Estimated by a model fitted to DFT

Im-3m V(100) on P63mc KSnAs(10-10)
functional: ML-r2SCAN+rVV10
remark: this method failed a lab check: work of separation
work of separation: 2.42 J/m²

fcc Ac(111)/trigonal BaMg2As2(0001) stack
functional: ML-r2SCAN+rVV10
remark: this method failed a lab check: work of separation
work of separation: 1.15 J/m²